ZrMnRu4Ga4 (space group P4/mmm) / ML-r²SCAN / estimated VBM–CBM gap: 0.0 eV
Rb3Zn2GeF9 (space group P3) / ML-r²SCAN+U / estimated VBM–CBM gap: 4.5 eV
Cs3Se2S4 (space group Ibam) / ML-r²SCAN+rVV10 / estimated VBM–CBM gap: 0.5 eV
Mn3Al2Cu2Sb3Pt5 (space group C2/m) / ML-r²SCAN / estimated VBM–CBM gap: 0.0 eV
Ir3Ge2P2 (space group P21/c) / ML-r²SCAN / estimated VBM–CBM gap: 0.0 eV
Cu2VO3 (space group Amm2) / ML-r²SCAN+U / estimated VBM–CBM gap: 0.1 eV
CdTe2CoNiBiSb2 (space group P3m1) / ML-r²SCAN / estimated VBM–CBM gap: 0.0 eV
Li4Mn2AlCr3S12 (space group Pmmm) / ML-r²SCAN / estimated VBM–CBM gap: 0.0 eV
K2SrPuO4 (space group P2/m) / ML-r²SCAN / estimated VBM–CBM gap: 1.2 eV
NbPd3Rh4 (space group I4/mmm) / ML-r²SCAN / estimated VBM–CBM gap: 0.0 eV
YHfMn17 (space group R3m) / ML-r²SCAN / estimated VBM–CBM gap: 0.0 eV
BaCrSbO6 (space group P4/mmm) / ML-r²SCAN+U / estimated VBM–CBM gap: 0.7 eV
WRh (space group P-3m1) / ML-r²SCAN / estimated VBM–CBM gap: 0.0 eV
Co7Ni7Ag6Rh2 (space group Cmmm) / ML-r²SCAN / estimated VBM–CBM gap: 0.0 eV
Pt5ZnSe (space group P4/mmm) / ML-r²SCAN / estimated VBM–CBM gap: 0.0 eV
Sc3Bi2Te (space group Fddd) / ML-r²SCAN+rVV10 / estimated VBM–CBM gap: 0.0 eV
ZrSnGeO6 (space group P321) / ML-r²SCAN / estimated VBM–CBM gap: 3.7 eV
Ir2InGa2 (space group P4/nmm) / ML-r²SCAN / estimated VBM–CBM gap: 0.0 eV
LaCu2Ag (space group R3m) / ML-r²SCAN / estimated VBM–CBM gap: 0.0 eV
PtSeS (space group P6/m) / ML-rev-vdW-DF2 / estimated VBM–CBM gap: 0.6 eV
Ba3ZnSe4O16 (space group Amm2) / ML-r²SCAN / estimated VBM–CBM gap: 4.1 eV
Au4GeBi2 (space group P21/m) / ML-r²SCAN / estimated VBM–CBM gap: 0.0 eV
Rb2InAlSn4 (space group P21) / ML-GGA-PBEsol / estimated VBM–CBM gap: 0.4 eV
PbPt8Be8Sn15N32 (space group P-4) / ML-B3LYP / estimated VBM–CBM gap: 0.6 eV